Estimates for ideal, clean interfaces

hexagonal Ti(0001)/bcc Mo(100) interface
functional: surrogate r2SCAN+rVV10
W_sep: 5.34 J m-2

perovskite GdScO3(001)/orthorhombic Ge2ON2(110) interface
functional: surrogate r2SCAN+rVV10
W_sep: 1.77 J m-2

CoAl(110) on TiO2(001) (brookite structure)
functional: surrogate r2SCAN+rVV10
remark: this method failed a lab check: a work of adhesion's change between two substrates
W_sep: 1.48 J m-2

P63/mmc Nb4AlC3(0001) on R-3m Ba3Nb2O8(0001)
functional: surrogate r2SCAN+rVV10
remark: this method failed a lab check: work of separation
W_sep: 1.17 J m-2

orthorhombic SrCO3(100)/SiO2(101) (I-42d) interface
functional: surrogate r2SCAN+rVV10
W_sep: 2.23 J m-2

hexagonal TaSi2(0001)/triclinic Fe3Al2Si3(001) interface
functional: surrogate r2SCAN+rVV10
remark: this method failed a lab check: work of separation
W_sep: 4.24 J m-2

tetragonal CdSiAs2(110)/tetragonal AgAuF4(110) interface
functional: surrogate r2SCAN+rVV10
W_sep: 1.06 J m-2

L12 Ni3Si(110)/tetragonal RbN3(112) interface
functional: surrogate r2SCAN+rVV10
remark: this method failed a lab check: work of separation
W_sep: 1.01 J m-2

C15 YPt2(110)/cubic TiIr3(110) interface
functional: surrogate r2SCAN+rVV10
W_sep: 4.67 J m-2

C2/c Cu6Sn5(001) on Pnnm FeP2(101)
functional: surrogate r2SCAN+rVV10
remark: this method failed a lab check: work of separation
W_sep: 1.99 J m-2

orthorhombic SrSi6N8(010)/orthorhombic Sr2Si(010) interface
functional: surrogate r2SCAN+rVV10
W_sep: 1.71 J m-2

I-4 Cu2ZnSnS4(100) on Fm-3m AgCl(100)
functional: surrogate r2SCAN+rVV10
W_sep: 0.64 J m-2